Estimated by a model fitted to DFT

P6$_{3}$/mcm Hf$_{5}$Ge$_{3}$(10-10)/Fm-3m K$_{2}$Te(110) | ML-r2SCAN+rVV10 (remark: this method failed a lab check: work of separation) | interface separation energy 1 J/m2
P-3m1 Ti2O(01-11) on Pnma BaCO3(100) | ML-r2SCAN+rVV10 (remark: this method failed a lab check: work of separation) | interface separation energy 1.2 J/m2
Cmcm ZrSi2(010) on P4132 Ta3Al2C(100) | ML-r2SCAN+rVV10 | interface separation energy 4.3 J/m2
R-3m KErS$_{2}$(0001)/Fd-3m Ge(111) | ML-r2SCAN+rVV10 | interface separation energy 0.4 J/m2
Ca(001) on WSi-ended W5Si3(110) (W5Si3 structure) | ML-r2SCAN+rVV10 (remark: this method has passed no lab check, and failed one on pairs that react) | work of interfacial separation per unit area 2.5 J/m2
Ag(111)/Sr-terminated orthorhombic perovskite-type SrSnO$_{3}$(010) stack | ML-r2SCAN+rVV10 (remark: this method failed a lab check: a work of adhesion's change between two substrates) | work of interfacial separation per unit area 0.7 J/m2
P4/mbm Nb3Si2(110) on Pnma Sr2Ge(100) | ML-r2SCAN+rVV10 (remark: this method failed a lab check: work of separation) | interface separation energy 1.8 J/m2
Cmcm ScSi(010)/P6$_{3}$mc CdS(11-20) | ML-r2SCAN+rVV10 (remark: this method failed a lab check: work of separation) | interface separation energy 1.1 J/m2
P4/nmm BaHBr(001) on P-3m1 BaMg2P2(0001) | ML-r2SCAN+rVV10 | interface separation energy 0.3 J/m2
P4/mmm CoPt(001)/Fd-3m NdPt$_{2}$(110) | ML-r2SCAN+rVV10 | interface separation energy 3.9 J/m2
I4$_{1}$md NbP(101)/Pna2$_{1}$ BiInO$_{3}$(010) | ML-r2SCAN+rVV10 (remark: this method failed a lab check: work of separation) | interface separation energy 2.4 J/m2
Pm-3m AuZn(111)/R-3m PtTe(0001) | ML-r2SCAN+rVV10 | interface separation energy 1 J/m2
Fm-3m ThSe(100)/Fm-3m LaSe(100) | ML-r2SCAN+rVV10 | interface separation energy 1.5 J/m2
Fm-3m Ag(111)/Pnma Fe$_{3}$C(010) | ML-r2SCAN+rVV10 | interface separation energy 2.8 J/m2
C2/m NbSb2(001) on Cmc21 Zn2PN3(100) | ML-r2SCAN+rVV10 (remark: this method failed a lab check: work of separation) | interface separation energy 1.8 J/m2
Al(001)/La-terminated X1 oxyorthosilicate-type La$_{2}$SiO$_{5}$(010) stack | ML-r2SCAN+rVV10 (remark: this method failed a lab check: a work of adhesion's change between two substrates) | work of interfacial separation per unit area 1.1 J/m2
Pt$_{3}$Sn(111)/TiO$_{2}$(101) (anatase type) stack | ML-r2SCAN+rVV10 (remark: this method failed a lab check: a work of adhesion's change between two substrates) | work of interfacial separation per unit area 0.7 J/m2
Fm-3m Pt(111) on Pm-3m ZrRh3(110) | ML-r2SCAN+rVV10 | interface separation energy 4.3 J/m2
Pm-3m K3AuO(110) on F-43m InP(110) | ML-r2SCAN+rVV10 | interface separation energy 0.3 J/m2
I4$_{1}$/amd MoB(001)/Pm-3m Ni$_{3}$Si(100) | ML-r2SCAN+rVV10 | interface separation energy 5.6 J/m2
P63/mmc MnSb(10-11) on Pbam Pb3O4(100) | ML-r2SCAN+rVV10 (remark: this method failed a lab check: work of separation) | interface separation energy 1.6 J/m2
Cmcm TaB(010)/Pm-3n Mo$_{3}$Si(100) | ML-r2SCAN+rVV10 | interface separation energy 5.1 J/m2
P6$_{3}$/mmc Tc(10-10)/R-3m Sb$_{2}$Te$_{3}$(0001) | ML-r2SCAN+rVV10 (remark: this method failed a lab check: work of separation) | interface separation energy 1.8 J/m2
Cmcm TiSi2(021) on F-43m BeTe(110) | ML-r2SCAN+rVV10 (remark: this method failed a lab check: work of separation) | interface separation energy 0.7 J/m2
P63/mmc Ti2GaC(0001) on P4/nbm BaAl2Te4(100) | ML-r2SCAN+rVV10 (remark: this method failed a lab check: work of separation) | interface separation energy 2.2 J/m2
Fm-3m NbC(100) on Cmcm NbB(111) | ML-r2SCAN+rVV10 | interface separation energy 3.3 J/m2
P42/mnm CrO2(101) on Pm-3m SmRh(110) | ML-r2SCAN+rVV10 | interface separation energy 3.3 J/m2
P63/mmc MoSe2(0001) on P63/mmc InGaO3(0001) | ML-r2SCAN+rVV10 | interface separation energy 0.4 J/m2
Fd-3m LuIr$_{2}$(111)/P2$_{1}$2$_{1}$2$_{1}$ Ag$_{2}$GeO$_{3}$(010) | ML-r2SCAN+rVV10 (remark: this method failed a lab check: work of separation) | interface separation energy 3.7 J/m2
P4/nmm LaOBr(001)/R-3m KErTe$_{2}$(11-20) | ML-r2SCAN+rVV10 | interface separation energy 0.3 J/m2
P4/mmm Ba$_{2}$Nb$_{5}$O$_{9}$(001)/P2$_{1}$/c As$_{2}$Se$_{3}$(010) | ML-r2SCAN+rVV10 (remark: this method failed a lab check: work of separation) | interface separation energy 0.9 J/m2
Rh(001)/cubic perovskite-type SrMoO$_{3}$(110) stack | ML-r2SCAN+rVV10 (remark: this method has passed no lab check, and failed one on pairs that react) | work of interfacial separation per unit area 2.6 J/m2